Crystal	Method	Remark	Separation work [J/m2]
tetragonal Ti3Ge (100)/cubic LaNi2 (110)	ML-r2SCAN+rVV10	this method failed a lab check	3.4